Output of a DFT surrogate for real and hypothetical materials (not calculations):

monolayer MoSe2 on Pd(100) by ML-r2SCAN+rVV10 with HSE06 band edges (remark: this method failed a lab check) → electron barrier 0.99 eV